Estimates, from a fitted model

For each compound: ML-estimated melting point T_m [kelvins]; ML-estimated modulus of compression [GPa]
NaCdCl$_3$: 697, 24.0
Rb$_2$Sn$_7$P$_2$Se$_3$S$_9$: 839, 22.3
SrAs: 1628, 45.8
Na2Zn3Br8: 588, 14.4
SrCu$_2$ (Imma): 951, 49.3
K2BeCl4: 771, 17.4
Ce$_3$N$_4$: 2009, 132
Ti$_{0.17}$Hf$_{0.83}$B$_2$: 3436, 255
AgBi(AsSe$_3$)$_2$: 799, 35.6
YbCd$_2$: 1012, 48.3
Y$_3$GaCoSe$_7$: 1465, 60
CaNd$_4$Mg$_2$Co$_2$Ge$_6$: 1523, 77
Si3Ni5: 1448, 189
MgSi13 (Fm-3c): 1294, 86
Cs$_2$SCl$_6$: 765, 13.3
Nd26Ni8Lu9: 993, 40.1
CeBr4: 777, 19.2
Pb2AsO5: 1293, 48.6
Na$_4$Ta$_3$Be$_2$F$_{23}$: 666, 24.2
BaSm2Si2O8: 1998, 105
LaGa: 1420, 54
F4Se: 250, 10.8
ScFe: 1512, 100
NaCdP: 1144, 46.3